Rough figures, taken from calculations and perturbed at random

monoclinic HfO2, Mg_Hf-Nb_Hf complex / approximate HSE06 (remark: the host may rearrange around Mg_Hf–Nb_Hf(+1)) / fixed-charge binding energy for Mg_Hf(0) + Nb_Hf(+1) → Mg_Hf–Nb_Hf(+1): -0.1 eV